Neural-network predictions for materials that may not exist:

Cu (111) coating on Li3PO4 (110) (lithiophosphate type) / ML-r2SCAN+rVV10 (remark: this method failed a lab check) / work of separation: 0.50 J/m2
In (101) coating on W2C (101) (ζ-Fe2N type) / ML-r2SCAN+rVV10 (remark: this method failed a lab check) / work of separation: 2.46 J/m2
CuAu (101) coating on MgTiO3 (10−14) (ilmenite type) / ML-r2SCAN+rVV10 (remark: this method failed a lab check) / work of separation: 0.81 J/m2
Ga (010) coating on MgF2 (101) (rutile type) / ML-r2SCAN+rVV10 (remark: this method failed a lab check) / work of separation: 0.37 J/m2